Machine-learning estimates, not calculations

{"formula": "θ-Al2O3", "case": "complex of the In-on-Al substitution and an extra Cr atom between lattice sites at nearest-neighbour separation", "xc": "estimated HSE06", "binding energy for In_Al(0) + Cr_i(+1) → In_Al–Cr_i(+1) [eV]": 0.1}
{"formula": "wurtzite GaN", "case": "Hf on Ga's site next to P on Ga's site", "xc": "ML-estimated HSE06", "association energy for Hf_Ga(+1) + P_Ga(0) → Hf_Ga–P_Ga(+1) [eV]": 0.61}